A fitted model's guesses for possibly hypothetical materials (not simulated directly)

interface of gallium arsenide with Si0.09375Ge0.8125Sn0.09375 (substrate: Si0.625Ge0.375(001)) / ML-HSE06 + SOC (remark: this method failed a lab check) / conduction-band offset (second layer minus the first layer) -0.06 eV
a-Ta–W–O (24.1 at.% Ta, 3.9 at.% W and 72 at.% O) / ML-r2SCAN+rVV10 (remark: a learned potential made the glass) / energy of formation from the elements -2.90 eV/atom
RbAsO3 (C2/m), (001) surface / ML-DFT (r2SCAN) / VBM depth below vacuum 4.96 eV
1L-GaSe on a Ti2CCl2 electrode / ML-r2SCAN+rVV10 with HSE06 band edges (remark: this method failed a lab check) / Schottky barrier to the conduction band 1.36 eV
calcium scandium silver fluoride (CaScAgF6) (P312, No. 149) / ML-DFT (r2SCAN) / B0 54 GPa
rhodium monotelluride contact to aluminum nitride (000-1) / ML-DFT (r2SCAN) / interfacial energy 2.00 J/m²
Al3Fe6Si6B (Pm) / ML-DFT (r2SCAN) / modulus of elasticity in shear 129 GPa
amorphous La0.8Al0.2O1.5 on monolayer MoS2 / ML-r2SCAN with hybrid band edges (remark: a learned potential made the glass; this method failed a lab check) / conduction-edge offset (barrier for electrons) 3.73 eV
PdNp4Mg3Y4O24 (Ibca, No. 73), O self-interstitial / ML-r2SCAN with HSE06 band edges (remark: further charges may be stable) / E(+1/0) - E_VBM 0.86 eV
Os2MnSi (Fm-3m) / ML-DFT (r2SCAN) / modulus of elasticity in shear 155 GPa
CaSbF5 (Cc, No. 9) / ML-DFT (r2SCAN) / optical permittivity ε_opt 2.35
mercury thorium sulfide (Hg2ThS4) (Pbam, No. 55) / ML-hybrid DFT (HSE06) / predicted electronic band gap 2.32 eV
Y5ScSbTe5 (P63/mmc) / ML-DFT (PBEsol) / ρ(300 K) 52 μΩ·cm
Ce-Pt-Mn compound CePtMn4 (Cmcm, No. 63), (010) slab / ML-DFT (r2SCAN) / work function Φ 3.46 eV
Hf3Zr3FeGa2 (P-62m) / ML-DFT (r2SCAN) / plasma energy 3.19 eV
Cu17Te12PbS3 (Cmc21) / ML-hybrid DFT (HSE06) / predicted electronic band gap 0.00 eV
Co2SiP (Pbca), (010) surface / ML-RPBE / E_ads(N) from RPBE 0.55 eV
hexagonal beryllium oxide (0001)A with a trigonal platinum diselenide (0001) overlayer / ML-r2SCAN+rVV10 with HSE06 band edges (remark: this method failed a lab check) / Schottky barrier to the conduction band 5.58 eV
TlNF (P2_1/c, No. 14) / ML-DFT (r2SCAN) / average linear thermal expansion coefficient at room temperature 28.0 ×10⁻⁶ K⁻¹
amorphous Si67Ca33 oxynitride with 44% N / ML-r2SCAN+rVV10 (remark: a learned potential made the glass) / density 2.85 g/cc
tetragonal tellurium dioxide (101)/monoclinic arsenic telluride (001) interface / ML-r2SCAN+rVV10 with HSE06 band edges / valence-band offset (film minus the substrate) -2.22 eV
CrTmTeO6 (P-31c, No. 163) / ML-r2SCAN+U and HSE06 / optical permittivity ε_opt 3.85
amorphous Si0.8La0.2O1.9/silicon interface / ML-r2SCAN with hybrid band edges (remark: a learned potential made the glass; this method failed a lab check) / conduction-edge offset (barrier for electrons) 2.67 eV
zinc gallium sulfide (ZnGa2S4) (P2, No. 3) / ML-hybrid DFT (HSE06) / predicted electronic band gap 3.38 eV